Surrogate-model predictions

ML-r2SCAN+rVV10 gives MgPd(100) [Pm-3m]/NiSi(011) [Pnma] a separation work of 3.4 J/m2.
ML-r2SCAN+rVV10 predicts that Nb(100) [Im-3m]/LuIr2(100) [Fd-3m] has a separation work of 5.2 J/m2.
ML-r2SCAN+rVV10 gives P42/mnm MgH2(110) on Ibam SiSe2(010) a separation work of 0.2 J/m2.
ML-r2SCAN+rVV10 predicts that ScPt3(111) [Pm-3m]/LaBi(100) [Fm-3m] has a separation work of 2.1 J/m2.